Estimated by a model fitted to DFT

1. AlN in P63mc, Ti migration by the interstitial mechanism, wurtzite, charge 0: ML-estimated r2SCAN migration barrier 1.98 eV
2. diamond cubic Si in Fd-3m, Ga on Si's site next to interstitial N: ML-predicted HSE06 binding energy (positive if they attract) (Fermi level at mid-gap) 0.86 eV
3. ceria (CeO2), Sc-Cu pair (Sc_Ce–Cu_i): surrogate HSE06 (remark: shallow levels aren't counted) transition level above valence band (0/-1) 3.5 eV
4. ZrSiO4 in I41/amd, Cl migration by the vacancy mechanism, zircon-type, on O's site, paired with a vacancy of O, charge +1: surrogate HSE06 migration barrier 4.32 eV
5. MoS2 in #194, O diffusing interstitially, bulk 2H, neutral charge state: surrogate r2SCAN migration barrier 1.28 eV
6. 4H-SiC in #186, defect pair of Te incorporated on the C sublattice and vanadium incorporated on the Si sublattice: ML-HSE06 binding energy (positive if they attract) (Te_C(+2) + vanadium_Si(0) → Te_C–vanadium_Si(+2)) 1.06 eV
7. quartz (SiO2) in #154, Mg-Re pair (Mg_Si–Re_Si): ML-estimated HSE06 binding energy (positive if they attract) (Mg_Si(-2) + Re_Si(0) → Mg_Si–Re_Si(-2)) 0.41 eV
8. Al2O3 in #167, vacancy-assisted diffusion of substitutional Sr on Al sites, corundum, 4- charge state: ML-predicted r2SCAN migration barrier 2.67 eV
9. InGaZnO4 in #10, vacancy-O pair (V_Zn–O_i), an ordered alloy: estimated HSE06 (remark: shallow levels aren't counted) transition level above valence band (0/-1) 1.58 eV
10. beta-Ga2O3 in C2/m, Ag on Ga's site next to interstitial N: ML-predicted HSE06 binding energy (positive if they attract) (Ag_Ga(-2) + N_i(0) → Ag_Ga–N_i(-2)) 0.33 eV
11. ferroelectric orthorhombic HfO2, K-Lu pair (K_Hf–Lu_Hf): ML-HSE06 binding energy (positive if they attract) (K_Hf(+1) + Lu_Hf(-1) → K_Hf–Lu_Hf(0)) 0.31 eV
12. anatase TiO2 in I41/amd, Ba on Ti's site next to P on O's site: ML-HSE06 binding energy (positive if they attract) (Ba_Ti(-2) + P_O(+3) → Ba_Ti–P_O(+1)) 1.27 eV
13. monoclinic ZrO2, Ag-Cu pair (Ag_Zr–Cu_i): ML-HSE06 binding energy (positive if they attract) (Ag_Zr(-3) + Cu_i(+1) → Ag_Zr–Cu_i(-2)) 1.27 eV
14. HfZrO4 in #7, Al-P pair (Al_Hf–P_Hf), an ordered alloy: ML-HSE06 (remark: shallow levels aren't counted) transition level above valence band (+2/+1) 0.62 eV
15. BN in #216, Pt diffusing interstitially, zinc-blende, neutral charge state: ML-HSE06 migration barrier 1.53 eV
16. Si2N2O in #36, F-Na pair (F_N–Na_i): estimated HSE06 binding energy (positive if they attract) (F_N(-2) + Na_i(+1) → F_N–Na_i(-1)) 3.04 eV
17. α-BeO, N-N pair (N_O–N_O): ML-estimated HSE06 binding energy (positive if they attract) (N_O(-1) + N_O(0) → N_O–N_O(-1)) 0.28 eV
18. cassiterite (SnO2), Se-Ta pair (Se_O–Ta_Sn): estimated HSE06 (remark: shallow levels aren't counted) transition level above valence band (+3/+1) 0.74 eV
19. ZnS in #216, Pd diffusing interstitially, zinc-blende, 3+ charge state: ML-predicted HSE06 migration barrier 0.92 eV
20. GaN, Ca-Ge pair (Ca_Ga–Ge_Ga): ML-HSE06 (remark: shallow levels aren't counted) transition level above valence band (+1/0) 0.18 eV
21. GaAs, Cl-Ge pair (Cl_As–Ge_Ga): surrogate HSE06 binding energy (positive if they attract) (Cl_As(0) + Ge_Ga(+1) → Cl_As–Ge_Ga(+1)) 0.56 eV
22. bixbyite In2O3, As-Cr pair (As_O–Cr_i): ML-predicted HSE06 (remark: shallow levels aren't counted) transition level above valence band (+8/+6) 0.61 eV
23. ZnO, Cr diffusing interstitially, 1+ charge state: estimated r2SCAN migration barrier 0.64 eV
24. C in #227, Ag diffusing interstitially, diamond-cubic, 2+ charge state: ML-estimated r2SCAN migration barrier 2.64 eV
25. argutite (GeO2), Ga-C pair (Ga_Ge–C_i): estimated HSE06 binding energy (positive if they attract) (Fermi level at the valence band's top) 1.96 eV
26. C-type Sc2O3, Li-Zr pair (Li_Sc–Zr_Sc): surrogate HSE06 binding energy (positive if they attract) (between neutral defects) 4.53 eV
27. Ge, Ga-Sb pair (Ga_Ge–Sb_Ge): surrogate HSE06 binding energy (positive if they attract) (Fermi level at the valence band's top) 0.44 eV
28. Y2O3 in #206, vacancy-assisted diffusion of substitutional Hf on Y sites, bixbyite, 2- charge state: estimated r2SCAN migration barrier 3.19 eV
29. ZnTe, Ru diffusing interstitially, neutral charge state: surrogate HSE06 migration barrier 0.86 eV
30. InP, O-vacancy pair (O_P–V_P): ML-estimated HSE06 binding energy (positive if they attract) (Fermi level at the valence band's top) -0.41 eV
31. tungstenite (WS2) in #194, Ge-Re pair (Ge_W–Re_W): ML-HSE06 binding energy (positive if they attract) (Ge_W(-2) + Re_W(+1) → Ge_W–Re_W(-1)) 0.94 eV
32. MgO, Ba-Ti pair (Ba_Mg–Ti_Mg): ML-estimated HSE06 binding energy (positive if they attract) (Ba_Mg(0) + Ti_Mg(+2) → Ba_Mg–Ti_Mg(+2)) 0.28 eV